Estimates for ideal, clean interfaces

P6₃cm GdInO₃(101̄0)/Fm3̄m CaS(100) by estimated r2SCAN+rVV10 → separation work 0.77 J m⁻²
P42/mnm Ti2N(210) on P63/mmc Tm(0001) by estimated r2SCAN+rVV10 → separation work 3.22 J m⁻²
Pnnm Pd₂B(010)/Pm3̄m TbZn(100) by estimated r2SCAN+rVV10 → separation work 3.38 J m⁻²
Pm3̄m HfIr₃(100)/P6₃/mmc Co(0001) by estimated r2SCAN+rVV10 → separation work 4.76 J m⁻²